A fitted model's guesses for real and hypothetical materials (not first-principles results)

We ran ML-DFT-r2SCAN on Ni3Ge/N-terminated diamond(100) and found that its interface energy is 3.59 J/m².
When Ni on Ag's site in AgICl6 (space group P21) is calculated with ML-DFT-HSE06 (remark: further charges may be stable), the transition level above valence band (0/-1) is 2.19 eV.